formula & symmetry & case & method & remark & result \\
\hline
RuNiCoSi & F-43m & - & ML-DFT-r2SCAN & - & resistivity times mean free path 11.4 ×10⁻¹⁶ Ω m² \\
AgCa2F5 & Cmcm & - & ML-r2SCAN shifted to the HSE06 gap & - & birefringence at 589 nm 0.0169 \\
P2MoO8 & C2/m & - & ML-DFT-r2SCAN & - & estimated least direct gap slope with log volume -0.11 eV \\
P14H18O4 & P21 & - & ML-r2SCAN+rVV10 & - & cohesive energy 3.32 eV/atom \\
CuZnPd2 & P4/mmm & - & ML-DFT-r2SCAN & - & reflectance (633 nm) 61.4 % \\
Al2InGa2Ag4 & P3121 & - & ML-DFT-r2SCAN & - & cohesive energy 2.93 eV/atom \\
IrFeSrO6 & R-3m & evaluated at temperature T = 300 K & ML-r2SCAN+U & - & lattice thermal conductivity (c) 2.84 W/(m K) \\
CaAg3Sn3 & R-3 & - & ML-DFT-r2SCAN & - & reflectance (633 nm) 63.6 % \\
Cu3PtSc3Ge2 & P-62m & - & ML-DFT-r2SCAN & - & lowest plasmon 15.1 eV \\
barium monoxide & Fm-3m & substitutional nickel impurity at the barium site & ML-r2SCAN with HSE06 band edges & further charges may be stable & transition level below conduction band (0/-1) 1.13 eV \\
In2FeGeO6 & R3 & evaluated at temperature T = 300 K & ML-r2SCAN+U & - & median lifetime (heat carriers) 16.2 ps \\
RbCsMg2Sb2 & P4mm & - & ML-r2SCAN+rVV10 & - & hole mass (in the ab plane) 0.41 m_e \\
Hf2AsSn3 & I41/amd & - & ML-DFT-r2SCAN & - & rms Fermi velocity 6.01 ×10⁵ m/s \\
Cs2MgP2O6 & R-3m & - & ML-DFT-r2SCAN & - & hole mass (along c) 2.18 m_e \\
Ac2NaSbO6 & P21/c & - & ML-r2SCAN shifted to the HSE06 gap & - & efficiency of an ideal solar cell 0.5 μm thick by direct absorption 0.0 % \\
Mg7Mn & C2/m & - & ML-DFT-r2SCAN & - & states at Fermi level 0.394 per eV per atom \\